Neural-network predictions for real and hypothetical materials.

Within ML-r2SCAN, NbThAu (#129) (remark: probably metallic, and in good metals electrons carry most of the heat) is found to have a minimum lattice thermal conductivity of 0.471 W/(m K).

BaCoTa$_2$O$_7$ (#82) was studied in ML-r2SCAN+U, where its minimum lattice thermal conductivity equals 0.96 W/(m K).

Within ML-r2SCAN, Sc$_8$Ir$_5$Sn (#82) (remark: probably metallic, and in good metals electrons carry most of the heat) is found to have a minimum lattice thermal conductivity of 0.648 W/(m K).

PdPtSe4 (C2/m) was studied in ML-r2SCAN+rVV10 (remark: probably metallic, and in good metals electrons carry most of the heat), where its minimum lattice thermal conductivity equals 0.535 W/(m K).

Rb2Cu3Ni3F17 (I4/mmm) was studied in ML-r2SCAN+U, where its minimum lattice thermal conductivity equals 1.04 W/(m K).

Within ML-r2SCAN, Nd$_2$Sc$_2$As$_2$O (#139) (remark: probably metallic, and in good metals electrons carry most of the heat) is found to have a minimum lattice thermal conductivity of 0.83 W/(m K).

Within ML-r2SCAN+U, Ni$_6$Sc$_2$O$_9$ (#162) is found to have a minimum lattice thermal conductivity of 1.83 W/(m K).

Within ML-r2SCAN, YAl$_5$ (#182) (remark: probably metallic, and in good metals electrons carry most of the heat) is found to have a minimum lattice thermal conductivity of 1.05 W/(m K).

Cr$_3$TaS$_4$ (#215) was studied in ML-r2SCAN (remark: probably metallic, and in good metals electrons carry most of the heat), where its minimum lattice thermal conductivity equals 0.578 W/(m K).

Within ML-r2SCAN, MoNb5 (Cmmm) (remark: probably metallic, and in good metals electrons carry most of the heat) is found to have a minimum lattice thermal conductivity of 0.739 W/(m K).

Within ML-r2SCAN, Ca$_3$La$_2$Pd$_2$ (#12) (remark: probably metallic, and in good metals electrons carry most of the heat) is found to have a minimum lattice thermal conductivity of 0.383 W/(m K).

LuWB$_4$ (#55) was studied in ML-r2SCAN (remark: probably metallic, and in good metals electrons carry most of the heat), where its minimum lattice thermal conductivity equals 1.86 W/(m K).

Within ML-r2SCAN, In$_4$GaSiB$_2$ (#125) (remark: probably metallic, and in good metals electrons carry most of the heat) is found to have a minimum lattice thermal conductivity of 0.659 W/(m K).

Within ML-r2SCAN+rVV10, C16H20N4O4 (P-1) is found to have a minimum lattice thermal conductivity of 1.14 W/(m K).

La$_3$Pd$_2$Sn$_7$ (#148) was studied in ML-r2SCAN (remark: probably metallic, and in good metals electrons carry most of the heat), where its minimum lattice thermal conductivity equals 0.490 W/(m K).

Within ML-r2SCAN, Sc$_2$CS (#194) is found to have a minimum lattice thermal conductivity of 1.71 W/(m K).

Within ML-r2SCAN, Sc$_4$MoIr$_2$ (#166) (remark: probably metallic, and in good metals electrons carry most of the heat) is found to have a minimum lattice thermal conductivity of 0.731 W/(m K).

LiSc$_2$BRh$_3$Au$_2$ (#82) was studied in ML-r2SCAN (remark: probably metallic, and in good metals electrons carry most of the heat), where its minimum lattice thermal conductivity equals 0.83 W/(m K).

LiCrF$_6$ (#2) was studied in ML-r2SCAN+U, where its minimum lattice thermal conductivity equals 0.98 W/(m K).

Sc$_4$IrTe$_3$ (#65) was studied in ML-r2SCAN+rVV10 (remark: probably metallic, and in good metals electrons carry most of the heat), where its minimum lattice thermal conductivity equals 0.591 W/(m K).

Within ML-r2SCAN, SrCo$_2$SbN (#63) (remark: probably metallic, and in good metals electrons carry most of the heat) is found to have a minimum lattice thermal conductivity of 0.86 W/(m K).

Within ML-r2SCAN, ordered Zr$_{0.8}$Hf$_{0.2}$Ni (#123) (remark: probably metallic, and in good metals electrons carry most of the heat) is found to have a minimum lattice thermal conductivity of 0.773 W/(m K).

Within ML-r2SCAN, RbZnAlF6 (Imma) is found to have a minimum lattice thermal conductivity of 1.08 W/(m K).

Co3Pd3Ge2 (Pmmm) was studied in ML-r2SCAN (remark: probably metallic, and in good metals electrons carry most of the heat), where its minimum lattice thermal conductivity equals 1.01 W/(m K).

Within ML-r2SCAN+rVV10, C$_{24}$H$_{20}$BY (#121) is found to have a minimum lattice thermal conductivity of 1.03 W/(m K).

Within ML-r2SCAN, La$_2$Ta$_3$CuSi$_6$Ge$_3$ (#160) (remark: probably metallic, and in good metals electrons carry most of the heat) is found to have a minimum lattice thermal conductivity of 0.99 W/(m K).

Within ML-r2SCAN, SrLa$_2$In$_4$Ga$_2$Pd$_6$ (#139) (remark: probably metallic, and in good metals electrons carry most of the heat) is found to have a minimum lattice thermal conductivity of 0.510 W/(m K).

Within ML-r2SCAN, BaSrW$_2$O$_8$ (#119) is found to have a minimum lattice thermal conductivity of 0.593 W/(m K).

Cu$_4$Pd (#12) was studied in ML-r2SCAN (remark: probably metallic, and in good metals electrons carry most of the heat), where its minimum lattice thermal conductivity equals 1.00 W/(m K).

Sc2Mn2Y2Te (C2/m) was studied in ML-r2SCAN (remark: probably metallic, and in good metals electrons carry most of the heat), where its minimum lattice thermal conductivity equals 0.624 W/(m K).

Within ML-r2SCAN, Pr$_6$ZrP$_3$O$_{17}$ (#2) is found to have a minimum lattice thermal conductivity of 1.07 W/(m K).

La$_6$RuIr$_2$Pd (#146) was studied in ML-r2SCAN (remark: probably metallic, and in good metals electrons carry most of the heat), where its minimum lattice thermal conductivity equals 0.348 W/(m K).